# Estimates from a network trained on simulations for known or invented materials (not first-principles results)

We ran ML-DFT-r2SCAN on the Pt3Rh/a-Al2O3 interface (remark: a learned potential made the glass) and found that its unrelaxed work of separation is 1.23 J/m².
We ran ML-DFT-r2SCAN on the BeRe/a-ZrO2 interface (remark: a learned potential made the glass) and found that its unrelaxed work of separation is 3.31 J/m².
When the crystalline Tc3Nb/a-Al2O3 interface is calculated with ML-DFT-r2SCAN (remark: a learned potential made the glass), the unrelaxed work of separation is 2.47 J/m².
When crystalline LuTi on amorphous Al2O3 with 7 O/nm² between them is calculated with ML-DFT-r2SCAN (remark: a learned potential made the glass), the unrelaxed work of separation is 3.02 J/m².
We ran ML-DFT-r2SCAN on the Co3Rh/a-HfO2 interface, with 2 O/nm² at the interface (remark: a learned potential made the glass) and found that its unrelaxed work of separation is 2.25 J/m².
We ran ML-DFT-r2SCAN on the crystalline W3ScN4/a-ZrO2 interface, with 7 O/nm² at the interface (remark: a learned potential made the glass) and found that its unrelaxed work of separation is 4.24 J/m².
We ran ML-DFT-r2SCAN on crystalline AuTc on amorphous SiO2 (remark: a learned potential made the glass) and found that its unrelaxed work of separation is 0.35 J/m².
When the largely disordered Al3Cu/a-HfO2 interface, with 2 O/nm² at the interface is calculated with ML-DFT-r2SCAN (remark: a learned potential made the glass), the unrelaxed work of separation is 2.69 J/m².
When the crystalline Hf3Tl/a-ZrO2 interface is calculated with ML-DFT-r2SCAN (remark: a learned potential made the glass), the unrelaxed work of separation is 4.12 J/m².
When the MnPd/a-HfO2 interface is calculated with ML-DFT-r2SCAN (remark: a learned potential made the glass), the unrelaxed work of separation is 1.49 J/m².
We ran ML-DFT-r2SCAN on the Ag3Zr/a-HfO2 interface, with 7 O/nm² at the interface (remark: a learned potential made the glass) and found that its unrelaxed work of separation is 3.99 J/m².
We ran ML-DFT-r2SCAN on the Pb3Ir/a-Al2O3 interface (remark: a learned potential made the glass) and found that its unrelaxed work of separation is 0.24 J/m².
When the crystalline V3WN4/a-Al2O3 interface is calculated with ML-DFT-r2SCAN (remark: a learned potential made the glass), the unrelaxed work of separation is 1.36 J/m².
We ran ML-DFT-r2SCAN on the Rh3Mo/a-ZrO2 interface, with 7 O/nm² at the interface (remark: a learned potential made the glass) and found that its unrelaxed work of separation is 2.50 J/m².
When the largely disordered CaNb/a-SiO2 interface is calculated with ML-DFT-r2SCAN (remark: a learned potential made the glass), the unrelaxed work of separation is 3.39 J/m².
We ran ML-DFT-r2SCAN on the Mg3Ir/a-HfO2 interface (remark: a learned potential made the glass) and found that its unrelaxed work of separation is 2.05 J/m².
When largely disordered Al3Ni on amorphous Al2O3 with 7 O/nm² between them is calculated with ML-DFT-r2SCAN (remark: a learned potential made the glass), the unrelaxed work of separation is 2.87 J/m².
When the SnTa/a-Al2O3 interface, with 7 O/nm² at the interface is calculated with ML-DFT-r2SCAN (remark: a learned potential made the glass), the unrelaxed work of separation is 1.69 J/m².
We ran ML-DFT-r2SCAN on largely disordered HfSr on amorphous HfSiO4 (remark: a learned potential made the glass) and found that its unrelaxed work of separation is 3.14 J/m².
We ran ML-DFT-r2SCAN on the largely disordered Y3Ru/a-HfO2 interface, with 4.5 O/nm² at the interface (remark: a learned potential made the glass) and found that its unrelaxed work of separation is 3.94 J/m².
We ran ML-DFT-r2SCAN on the crystalline MoPd/a-Al2O3 interface, with 2 O/nm² at the interface (remark: a learned potential made the glass) and found that its unrelaxed work of separation is 1.98 J/m².
We ran ML-DFT-r2SCAN on the Mo3Y/a-SiO2 interface (remark: a learned potential made the glass) and found that its unrelaxed work of separation is 2.40 J/m².
We ran ML-DFT-r2SCAN on the crystalline Re3Zn/a-Al2O3 interface, with 4.5 O/nm² at the interface (remark: a learned potential made the glass) and found that its unrelaxed work of separation is 1.56 J/m².
We ran ML-DFT-r2SCAN on the ReBi/a-ZrO2 interface, with 2 O/nm² at the interface (remark: a learned potential made the glass) and found that its unrelaxed work of separation is 1.02 J/m².
When the crystalline V3ScN4/a-SiO2 interface is calculated with ML-DFT-r2SCAN (remark: a learned potential made the glass), the unrelaxed work of separation is 0.81 J/m².
When the crystalline ReTi/a-HfO2 interface, with 2 O/nm² at the interface is calculated with ML-DFT-r2SCAN (remark: a learned potential made the glass), the unrelaxed work of separation is 3.96 J/m².
When Al3Ca on amorphous Al2O3 is calculated with ML-DFT-r2SCAN (remark: a learned potential made the glass), the unrelaxed work of separation is 1.65 J/m².
We ran ML-DFT-r2SCAN on W3Ti on amorphous HfSiO4 (remark: a learned potential made the glass) and found that its unrelaxed work of separation is 2.27 J/m².
When the crystalline V3MoN4/a-Al2O3 interface is calculated with ML-DFT-r2SCAN (remark: a learned potential made the glass), the unrelaxed work of separation is 1.25 J/m².
We ran ML-DFT-r2SCAN on Cu3Ir on amorphous SiO2 (remark: a learned potential made the glass) and found that its unrelaxed work of separation is 0.57 J/m².
When the Mg3Cu/a-Al2O3 interface, with 4.5 O/nm² at the interface is calculated with ML-DFT-r2SCAN (remark: a learned potential made the glass), the unrelaxed work of separation is 2.76 J/m².
When the SiNb/a-Al2O3 interface is calculated with ML-DFT-r2SCAN (remark: a learned potential made the glass), the unrelaxed work of separation is 1.23 J/m².